Estimated by a model fitted to DFT

Task: estimate the ML-HSE06 result for B on Hf's site next to Ca on Hf's site in baddeleyite-type HfO2 (remark: shallow levels aren't counted).
Answer: 0/-1 charge-state transition energy above the VBM 0.93 eV

Q: What does estimated HSE06 give for a complex of a single K atom replacing C and Sn on the C sublattice at nearest-neighbour separation in beta-SiC (remark: shallow levels aren't counted)?
A: The transition level above valence band (0/-1) is 1.41 eV.

Task: estimate the estimated HSE06 result for the Cu_Si-H_i complex in α-quartz SiO2 (remark: shallow levels aren't counted).
Answer: energy of the +1/0 transition above the valence band top 0.54 eV

Q: What does ML-estimated HSE06 give for La on Ga's site next to interstitial Ga in wurtzite GaN (remark: shallow levels aren't counted)?
A: The ε(+3/+1) above the valence band maximum is 2.25 eV.

Q: What does surrogate HSE06 give for a complex of tantalum substituting for zirconium and a zinc atom occupying a hafnium site in HfZrO4 (Pc) (an ordered alloy) (remark: shallow levels aren't counted)?
A: The -2/-3 thermodynamic level (from VBM) is 5.32 eV.

Task: estimate the ML-estimated HSE06 result for Be on Zr's site next to Se on O's site in baddeleyite (ZrO2) (remark: shallow levels aren't counted).
Answer: (0/-2) level measured from the valence band maximum 2.43 eV

Q: What does ML-predicted HSE06 give for Sc on the Ga site beside substitutional As on the O sublattice in beta-Ga2O3 (remark: shallow levels aren't counted)?
A: The transition level above valence band (+3/+1) is 1.76 eV.